Formula, Space group, Case, Functional, Remark, Result
YSe, P-6m2, (0001) face, ML-r²SCAN+rVV10, -, work function 4.4 eV
P42/nmc ZrO2(001) deposited on F-43m SiGe(110), -, -, ML-r²SCAN+rVV10 with HSE06 band edges, -, valence band offset of ZrO2 with respect to SiGe -4.5 eV
a-As0.12Te0.88, -, -, ML-r²SCAN+D3, a learned potential made the glass, estimated gap without tail states 0.9 eV
amorphous Y0.6Si0.4O1.7/Si insulator-semiconductor interface, -, -, ML-r²SCAN with hybrid band edges, a learned potential made the glass; this method failed a lab check, conduction band offset of Y0.6Si0.4O1.7 with respect to Si 2.1 eV
Na2Ir2Ga, Immm, -, ML-r²SCAN+rVV10, -, compression modulus 85 GPa
YNbSi, P4/nmm, -, ML-r²SCAN, -, ρ(300 K) 31 μΩ·cm
Rb3Sb, P63/mmc, -, ML-HSE06, -, ε_inf 6.1
LaGdBiSb, R3m, (11-26) face, ML-r²SCAN, -, surface energy 0.8 J/m2